compound  space group  method  result
La6GaSn2Ge5Rh10  Cmcm  ML-DFT-r2SCAN  unscreened plasma frequency 2.46 eV
Ta₆Mo₅V  No. 71  ML-DFT-r2SCAN  unscreened plasma frequency 4.45 eV
V₃Cr₃FeCo₉Ni₂  No. 156  ML-DFT-r2SCAN  unscreened plasma frequency 2.13 eV
LaZn₂PN  No. 63  ML-DFT-r2SCAN  unscreened plasma frequency 3.66 eV
Ta3MnAl8  P3m1  ML-DFT-r2SCAN  unscreened plasma frequency 2.33 eV
La₂Pd₃As  No. 63  ML-DFT-r2SCAN  unscreened plasma frequency 2.43 eV
Ca2FeIr4Si3  P-4m2  ML-DFT-r2SCAN  unscreened plasma frequency 2.48 eV
Ac₃YAg₂O₂  No. 63  ML-DFT-r2SCAN  unscreened plasma frequency ωp from the r²SCAN functional 2.84 eV
CaAg5Zn2  Immm  ML-DFT-r2SCAN  unscreened plasma frequency 6.15 eV
ScAu₄In  No. 12  ML-DFT-r2SCAN  unscreened plasma frequency 4.90 eV
La₂Ir₄Zn₃Ge  No. 115  ML-DFT-r2SCAN  unscreened plasma frequency 3.33 eV
Er2Ni2Sn  P4/mbm  ML-DFT-r2SCAN  unscreened plasma frequency 4.24 eV
BaCoZn₂Ge₂  No. 194  ML-DFT-r2SCAN  unscreened plasma frequency 2.83 eV
Mg3Zn3Ga  C2/m  ML-DFT-r2SCAN  unscreened plasma frequency 5.89 eV
Sr₃Au₃Si  No. 12  ML-DFT-r2SCAN  unscreened plasma frequency 2.67 eV
Sc₁₆Zn₉Ga₄Ag₃  No. 123  ML-DFT-r2SCAN  unscreened plasma frequency 2.97 eV
Be₃Pt₂Ge₃  No. 63  ML-r2SCAN, from the Fermi surface  average plasma frequency 4.47 eV
Ca2LiAgN  P1  ML-DFT-r2SCAN  unscreened plasma frequency 3.07 eV
Sr3CuAg3  C2/m  ML-DFT-r2SCAN  unscreened plasma frequency 3.31 eV
Mn₂Pd₈Zn  No. 12  ML-DFT-r2SCAN  unscreened plasma frequency 3.13 eV
FeTl2  Pnma  ML-DFT-r2SCAN  unscreened plasma frequency 3.59 eV
SrMg4AgPdPt  P4/mmm  ML-DFT-r2SCAN  unscreened plasma frequency 5.35 eV
FeSiNi4Ge  P-3  ML-DFT-r2SCAN  unscreened plasma frequency 3.09 eV
Zr₂₈TaHgMo₁₀Pd₈  No. 216  ML-DFT-r2SCAN  unscreened plasma frequency 1.70 eV
ordered TaW₀.₂Mo₀.₈  No. 134  ML-DFT-r2SCAN  unscreened plasma frequency 7.30 eV
Ba₃SrAl₄AgPt  No. 160  ML-DFT-r2SCAN  unscreened plasma frequency 2.48 eV
Zr2Mn3C5  Cm  ML-DFT-r2SCAN  unscreened plasma frequency 1.67 eV
Ca₄NiGa₃  No. 123  ML-DFT-r2SCAN  unscreened plasma frequency 5.26 eV
MgBa₃Pd₄  No. 139  ML-DFT-r2SCAN  unscreened plasma frequency 2.84 eV
Nb₂CuSe₂S₄  No. 12  ML-r2SCAN+rVV10  unscreened plasma frequency 2.11 eV
Zn₈Al  No. 139  ML-DFT-r2SCAN  unscreened plasma frequency 9.91 eV
ordered ZrMo₀.₈₇₅W₀.₁₂₅C₂  No. 160  ML-DFT-r2SCAN  unscreened plasma frequency 1.84 eV